Surrogate-model predictions for possibly hypothetical materials.

Calculations on amorphous SiO2-TiO2-Al2O3 (24.2 mol% TiO2 and 9.9 mol% Al2O3, balance SiO2) with ML-HSE06 hybrid DFT (remark: a learned potential made the glass) yield a predicted band gap including tail states of 4.53 eV.

With ML-r2SCAN+D3, we obtain for amorphous Ga37As27S36 (remark: a learned potential made the glass) a predicted electronic band gap ignoring tail states of 1.95 eV.

Calculations on amorphous S47As28Ga13Te12 with ML-HSE06 hybrid DFT (remark: a learned potential made the glass) yield a predicted electronic band gap ignoring tail states of 1.98 eV.

Calculations on amorphous Se61As24Ge15 with ML-r2SCAN+D3 (remark: a learned potential made the glass) yield a predicted electronic band gap ignoring tail states of 1.76 eV.

Calculations on amorphous Si0.42Sc0.29La0.15Al0.14O1.22N0.32 with ML-r2SCAN meta-GGA (remark: a learned potential made the glass) yield a predicted band gap including tail states of 3.34 eV.

With ML-HSE06 hybrid DFT, we obtain for amorphous Al62Ge38 oxynitride with 21% N (remark: a learned potential made the glass) a predicted band gap including tail states of 3.94 eV.

Calculations on amorphous Ge12S88 with ML-r2SCAN+D3 (remark: a learned potential made the glass) yield a predicted electronic band gap ignoring tail states of 2.48 eV.

With ML-HSE06 hybrid DFT, we obtain for amorphous Al55Ge25Ta20 oxide (remark: a learned potential made the glass) a predicted band gap including tail states of 4.99 eV.

With ML-r2SCAN+D3, we obtain for amorphous Se33As28S26Ge13 (remark: a learned potential made the glass) a predicted electronic band gap ignoring tail states of 1.91 eV.

Calculations on amorphous Si41Al37La22 oxide with ML-HSE06 hybrid DFT (remark: a learned potential made the glass) yield a predicted band gap including tail states of 5.61 eV.

With ML-r2SCAN meta-GGA, we obtain for amorphous SrO-SiO2-Ta2O5-Y2O3 (36.5 mol% SiO2, 15.1 mol% Ta2O5 and 10.7 mol% Y2O3, balance SrO) (remark: a learned potential made the glass) a predicted band gap including tail states of 4.15 eV.

With ML-HSE06 hybrid DFT, we obtain for amorphous SiO2/TiO2/Sc2O3-doped SrO (11.2 mol% SiO2, 10.2 mol% TiO2 and 2 mol% Sc2O3) (remark: a learned potential made the glass) a predicted band gap including tail states of 4.34 eV.

Calculations on amorphous Si63Sr23Mg14 oxide with ML-HSE06 hybrid DFT (remark: a learned potential made the glass) yield a predicted band gap including tail states of 5.45 eV.

With ML-r2SCAN+D3, we obtain for amorphous Se56Ge24Te20 (remark: a learned potential made the glass) a predicted electronic band gap ignoring tail states of 1.47 eV.

Calculations on amorphous SiO2-SrO-La2O3 (41.7 mol% SrO and 4.2 mol% La2O3, balance SiO2) with ML-r2SCAN meta-GGA (remark: a learned potential made the glass) yield a predicted band gap including tail states of 4.34 eV.

With ML-HSE06 hybrid DFT, we obtain for amorphous Y2O3-SiO2-Sc2O3 (36.4 mol% Y2O3 and 3.5 mol% Sc2O3, balance SiO2) (remark: a learned potential made the glass) a predicted band gap including tail states of 5.63 eV.